{"formula": "Pd2 Rh1 Sc5", "sg": "I4/mmm", "xc": "ML-DFT-r2SCAN", "stiffness coefficient c12 [GPa]": 78}